Surrogate-model predictions

Formula & Functional & Work of separation [J/m²] \\
\hline
I-4 ZnIn2Se4(100) on P-4m2 InGaP2(100) [zincblende (110)] & ML-predicted r2SCAN+rVV10 & 0.66 \\